Estimates, from a fitted model

For each compound: ML-estimated atomic volume [Å³]; ML-estimated bulk modulus [GPa]
Li3V2FeP4H2O17: 10.51, 69
PrBi2BrN4: 18.77, 65
Na2Sr2Fe10H2O19: 11.52, 117
triclinic TaH7IN8F2 (P-1, triclinic): 12.34, 13.4
CrBiH6CO5F: 10.52, 35.4
Sr3Ni2Cu2S2O5: 14.19, 89
GaMo2H4NO8: 11.53, 43.7
Ga6BH5IO: 16.76, 26.9
Sb2W9O31: 13.63, 84
monoclinic Ba4.6Sr0.4Si8O21 (C2/c, monoclinic): 15.40, 66
Zr2.96Tm0.04In: 22.3, 95
HNO3: 10.73, 13.5
ScHSe2O6: 13.75, 34.0
ScLi2NaAs2O8: 11.93, 73
Ca2FeAs2O8: 13.30, 86
CrCoTeO6: 10.58, 176